At the ML-DFT (r2SCAN) level, Ca2(OH)2BrCl (P3m1) shows an electron mass (in the ab plane) of 0.42 m_e.

According to ML-DFT (r2SCAN), Cu6ZnFe2Ge3S12 (I-4) has an electron mass (in the ab plane) of 3.3 m_e.

At the ML-DFT (r2SCAN) level, Ra2SrCu2HgO6 (P4/mmm) shows an electron mass (in the ab plane) of 0.55 m_e.

At the ML-r²SCAN+rVV10 level, IrSe2F (R3m) shows an electron mass (in the ab plane) of 0.59 m_e.

According to ML-DFT (r2SCAN), Ag3Y(CO)6 (P-31m) has an electron mass (in the ab plane) of 0.75 m_e.

At the ML-DFT (r2SCAN) level, Y2O2(SeO4) (I4_1/acd) shows an electron mass (in the ab plane) of 0.68 m_e.

According to ML-r²SCAN+rVV10, Ce2GeCl2 (P-3m1) has an electron mass (in the ab plane) of 0.47 m_e.

At the ML-DFT (r2SCAN) level, Ba3Ra3La4Te2O10 (P4/mmm) shows an electron mass (in the ab plane) of 0.55 m_e.

According to ML-DFT (r2SCAN), indium chromium sulfide (InCr3S3) (P6_3/m) has an electron mass (in the ab plane) of 3.2 m_e.

At the ML-DFT (r2SCAN) level, sodium radium antimonide (Na4RaSb2) (R-3m) shows an electron mass (in the ab plane) of 0.165 m_e.

At the ML-r²SCAN+U level, MnCd3SiSnWO12 (I4mm) shows an electron mass (in the ab plane) of 2.06 m_e.

According to ML-DFT (r2SCAN), radium strontium gallium oxide (Ra2SrGa2O6) (I4/mmm) has an electron mass (in the ab plane) of 0.264 m_e.

At the ML-DFT (r2SCAN) level, CaPrIO6 (P-31c) shows an electron mass (in the ab plane) of 0.76 m_e.

According to ML-r²SCAN+U+rVV10, TaO(OH) (R3m) has an electron mass (in the ab plane) of 1.08 m_e.

At the ML-DFT (r2SCAN) level, Sr7GeTa32O88 (P312) shows an electron mass (in the ab plane) of 7.7 m_e.

According to ML-r²SCAN+rVV10, gallium indium antimonide (Ga2InSb3) (I-4m2) has an electron mass (in the ab plane) of 0.036 m_e.

According to ML-r²SCAN+rVV10, Bi2TeSe2 (R3m) has an electron mass (in the ab plane) of 0.147 m_e.

According to ML-DFT (r2SCAN), intermetallic Ta2Rh2AlBi (I-42d) has an electron mass (in the ab plane) of 0.37 m_e.

According to ML-DFT (r2SCAN), HoAgS2 (I41md) has an electron mass (in the ab plane) of 0.34 m_e.

At the ML-DFT (r2SCAN) level, cesium yttrium technetium oxide (CsYTc3O8) (R-3) shows an electron mass (in the ab plane) of 3.6 m_e.

At the ML-r²SCAN+rVV10 level, rubidium radium barium arsenide (Rb2RaBaAs2) (P-4m2) shows an electron mass (in the ab plane) of 0.235 m_e.

At the ML-r²SCAN+rVV10 level, scandium thallium tin chloride (ScTlSnCl6) (P312) shows an electron mass (in the ab plane) of 11.0 m_e.

At the ML-r²SCAN+rVV10 level, RaSrAg2P2 (P-3m1) shows an electron mass (in the ab plane) of 0.40 m_e.

At the ML-DFT (r2SCAN) level, sodium strontium aluminum fluoride (NaSrAlF6) (P-31c) shows an electron mass (in the ab plane) of 0.58 m_e.